{"compound": "Ca2Pd2C3", "space_group": "C2/m, monoclinic", "system": "neutral Vac_C center, in the carbon-rich limit", "method": "ML-DFT-r2SCAN", "formation energy E_f [eV]": 1.23}
{"compound": "IrCo3Mn4Ti6Zr6", "space_group": "Pmmm, orthorhombic", "method": "ML-DFT-r2SCAN", "bulk modulus B [GPa]": 113}
{"compound": "lanthanum(001)/dinickel silicide (101) (Co2Si structure) interface", "method": "ML-r2SCAN+rVV10", "remark": "this method failed a lab check", "ideal work of separation [J/m²]": 3.18}
{"compound": "TaNb2Au", "space_group": "P4/nmm", "system": "(112) surface", "method": "ML-DFT-r2SCAN", "surface energy [J/m²]": 2.18}
{"compound": "CuGaO2 (copper gallium oxide)", "space_group": "R-3m, rhombohedral", "system": "Zn_Cu center", "method": "ML-r2SCAN with HSE06 band edges", "remark": "further charges may be stable", "(0/-) CTL above the VBM [eV]": 2.43}
{"compound": "lead titanate/yttrium scandate heterojunction on a (001) NaSbO3 substrate", "method": "an ML model of a dielectric-dependent hybrid + spin-orbit coupling", "remark": "this method failed a lab check", "conduction band offset (YScO3 relative to PbTiO3) [eV]": 3.28}
{"compound": "Cu3Ti4K4S16", "space_group": "C2/m, monoclinic", "method": "ML-DFT-r2SCAN", "remark": "without LO-TO splitting", "highest Γ-point phonon frequency [1/cm]": 530}
{"compound": "KVSi2O6", "space_group": "C2/c", "method": "ML-DFT-HSE06", "clamped-ion dielectric permittivity ε(∞)": 3.02}
{"compound": "Cs3SCl(101) slab", "space_group": "Pnma, orthorhombic", "method": "ML-r2SCAN+D4", "valence band maximum below the vacuum level [eV]": 2.64}
{"compound": "thallium(0001)/germanium dioxide (100) (rutile structure) interface", "method": "ML-r2SCAN+rVV10", "remark": "this method failed a lab check", "ideal work of separation [J/m²]": 0.54}
{"compound": "MoS2Cl3", "space_group": "P2_1/c, monoclinic", "method": "ML-r2SCAN+U+rVV10 and HSE06", "clamped-ion dielectric permittivity ε(∞)": 4.43}
{"compound": "scandium trialuminide (111)/vanadium nitride (001) (rock salt structure) interface", "method": "ML-r2SCAN+rVV10", "remark": "this method failed a lab check", "ideal work of separation [J/m²]": 1.66}
{"compound": "a-Sn0.16Si0.16Sb0.16Te0.52", "method": "ML-r2SCAN+rVV10", "remark": "a learned potential made the glass", "mass per unit volume [g/cm^3]": 5.32}
{"compound": "Zr (zirconium)", "space_group": "P6/mmm, hexagonal", "system": "dilute Sn impurity", "method": "ML-DFT-r2SCAN", "enthalpy of solution from the pure element [eV]": -1.23}
{"compound": "film of a-Hf0.8Ga0.2O1.9 on 1L molybdenum ditelluride", "method": "ML-r2SCAN with hybrid band edges", "remark": "a learned potential made the glass; this method failed a lab check", "conduction band offset (Hf0.8Ga0.2O1.9 relative to MoTe2) [eV]": 1.51}
{"compound": "CuAg2PSe4", "space_group": "Pmn2_1, orthorhombic", "method": "ML-r2SCANh", "ε(0)": 10.7}
{"compound": "V2AsTe2", "space_group": "P6_3/mmc, hexagonal", "method": "ML-r2SCAN+rVV10", "Drude plasma frequency [eV]": 1.81}
{"compound": "LaMg5Ga2", "space_group": "Immm", "method": "ML-r2SCAN+rVV10", "modulus of rigidity [GPa]": 34.2}
{"compound": "Ni3Se4O10Cl2(021) slab", "space_group": "C2/m, monoclinic", "system": "from the bulk band edges", "method": "ML-DFT-HSE06", "valence band maximum below the vacuum level [eV]": 7.43}
{"compound": "CdGaZrCa", "space_group": "P4mm, tetragonal", "method": "ML-DFT-r2SCAN", "formation energy from the elements [eV/atom]": -0.36}
{"compound": "Zn4OSe3", "space_group": "P-43m, cubic", "method": "ML-DFT-HSE06", "clamped-ion dielectric permittivity ε(∞)": 5.90}
{"compound": "HgTlNdK2F10", "space_group": "P3_2, trigonal", "system": "neutral Vac_F center, in the fluorine-rich limit", "method": "ML-DFT-r2SCAN", "formation energy E_f [eV]": 2.87}
{"compound": "Pd3CaO4", "space_group": "Pm-3n, cubic", "method": "ML-DFT-r2SCAN", "estimated band gap [eV]": 0.00}
{"compound": "PtCo2La6", "space_group": "P-31m, trigonal", "method": "ML-DFT-r2SCAN", "resistivity ρ at 300 K [μΩ·cm]": 77}